Neural-network predictions for real and hypothetical materials:

We ran ML-r²SCAN on the Cu host with Br solute at T = 900 K and found that its ΔG$_{seg}$ at grain boundaries is -1.1 eV.
We ran ML-r²SCAN on lanthanum in hexagonal close-packed cobalt at 600 K and found that its ΔG$_{seg}$ at grain boundaries is -1.8 eV.
When the Au host with Pb solute at T = 450 K is calculated with ML-r²SCAN, the ΔG$_{seg}$ at grain boundaries is -0.5 eV.
We ran ML-r²SCAN on N in Ti at 750 K and found that its ΔG$_{seg}$ at grain boundaries is 0.0 eV.
We ran ML-r²SCAN on the Pt host with Pb solute at T = 400 K and found that its ΔG$_{seg}$ at grain boundaries is -0.6 eV.
We ran ML-r²SCAN on the Ni host with O solute at T = 900 K and found that its ΔG$_{seg}$ at grain boundaries is -1.3 eV.
We ran ML-r²SCAN on the Ni host with F solute at T = 500 K and found that its ΔG$_{seg}$ at grain boundaries is -1.5 eV.
We ran ML-r²SCAN on the Mo host with Sb solute at T = 600 K and found that its ΔG$_{seg}$ at grain boundaries is -1.1 eV.
We ran ML-r²SCAN on the Cu host with Tc solute at T = 800 K and found that its ΔG$_{seg}$ at grain boundaries is -0.3 eV.
We ran ML-r²SCAN on Mg in Ir at 750 K and found that its ΔG$_{seg}$ at grain boundaries is -0.4 eV.
When the Pt host with Sc solute at T = 650 K is calculated with ML-r²SCAN, the ΔG$_{seg}$ at grain boundaries is -0.1 eV.
We ran ML-r²SCAN on the Cu host with S solute at T = 650 K and found that its ΔG$_{seg}$ at grain boundaries is -1.0 eV.
When the Cu host with Te solute at T = 700 K is calculated with ML-r²SCAN, the ΔG$_{seg}$ at grain boundaries is -0.9 eV.
We ran ML-r²SCAN on the Al host with O solute at T = 800 K and found that its ΔG$_{seg}$ at grain boundaries is -0.3 eV.
We ran ML-r²SCAN on the Ta host with Ni solute at T = 600 K and found that its ΔG$_{seg}$ at grain boundaries is -1.3 eV.
We ran ML-r²SCAN on the Au host with Be solute at T = 500 K and found that its ΔG$_{seg}$ at grain boundaries is -0.5 eV.
When the Ni host with Mg solute at T = 650 K is calculated with ML-r²SCAN, the ΔG$_{seg}$ at grain boundaries is -0.6 eV.
When the Ag host with Y solute at T = 400 K is calculated with ML-r²SCAN, the ΔG$_{seg}$ at grain boundaries is -0.5 eV.
When the Mo host with P solute at T = 750 K is calculated with ML-r²SCAN, the ΔG$_{seg}$ at grain boundaries is -1.8 eV.
When Mn in Ni at 450 K is calculated with ML-r²SCAN, the ΔG$_{seg}$ at grain boundaries is -0.2 eV.
When fluorine in hexagonal close-packed cobalt at 700 K is calculated with ML-r²SCAN, the ΔG$_{seg}$ at grain boundaries is -1.1 eV.
We ran ML-r²SCAN on the Mo host with Pd solute at T = 400 K and found that its ΔG$_{seg}$ at grain boundaries is -1.2 eV.
We ran ML-r²SCAN on the Al host with Re solute at T = 900 K and found that its ΔG$_{seg}$ at grain boundaries is -0.3 eV.
When Ti in Cu at 450 K is calculated with ML-r²SCAN, the ΔG$_{seg}$ at grain boundaries is -0.5 eV.